trigonal BiInTeO6 (space group P-31c), neutral vacancy on the oxygen sublattice (VO), O-rich growth conditions by ML-r²SCAN -> E_f 2.73 eV
monoclinic La2(SeO4)3 (space group C2/c), vacancy on the lanthanum sublattice (VLa) by ML-DD-RSH-CAM (remark: further charges may be stable) -> ε(+/0) − Ev 2.88 eV
barite-type RaSO4 by ML-HSE06 -> estimated E_gap 7.69 eV
(Al2O3)0.342(SiO2)0.416(MgO)0.242 glass by ML-r²SCAN (remark: a learned potential made the glass) -> zero-frequency dielectric constant 7.11
Mg2Ga2Se5 (2L) by ML-r2SCAN+rVV10 (remark: this method failed a lab check) -> W_sep 0.250 J/m²
Mo3Lu electrode on a-HfO2, with 7 O/nm² at the interface by ML-r²SCAN (remark: a learned potential made the glass; this method failed a lab check) -> effective work function of the metal on the dielectric 3.68 eV
MgCdSi2P4 (space group I-4), C on P's site by ML-r2SCAN with HSE06 band edges (remark: further charges may be stable) -> ε(0/−) − Ev 0.28 eV
(110)-oriented monoclinic YAg3P2S8 surface (space group C2/c) by an ML model of the study of adsorption in HSE06 (starting from r2SCAN's structures) -> COOH adsorption energy (HSE06) 0.23 eV
HfV2Pd2 (space group I4/mmm) by ML-r²SCAN -> Drude plasma frequency 3.44 eV
zircon-type ZrSiO4(100)–Al(001) interface by ML-r2SCAN+rVV10 with HSE06 band edges -> n-type Schottky barrier height 1.48 eV
NaCa2Al4(CO3)4(OH)8Br (space group P4/nmm) by ML-r2SCAN+rVV10 -> electron effective mass m* 0.61 mₑ
δ-MoN-type MoN(0001)–Fe(110) interface by ML-r2SCAN+rVV10 (remark: this method failed a lab check) -> ideal work of separation 4.28 J/m²